Within ML-r²SCAN+rVV10, a-Hf23.5Ta6.5Si2.3O67.7 (remark: a learned potential made the glass) is found to have a density of 8.65 g/cm^3. Within ML-r²SCAN+rVV10, a-Nb17.8Y15.1O67.1 (remark: a learned potential made the glass) is found to have a density of 5.02 g/cm^3.